Q: What does ML-r²SCAN give for BiPdV₃ (C2/m)?
A: The lowest plasma frequency is 1.3 eV.

Q: What does ML-r²SCAN+rVV10 give for rhombohedral NiS (11-20)/orthorhombic BaTiO₃ (100)?
A: The interface dipole is 0.7 eV.

Q: What does ML-DD-r²SCANH with spin-orbit coupling give for WSrBa₂O₆ (P2₁/c)?
A: The excess of the least direct gap over the band gap by DD-r2SCANH is 0.06 eV.

Task: estimate the ML-r²SCAN result for CoWCaP₂ (I-4m2).
Answer: elastic constant (C66) 87 GPa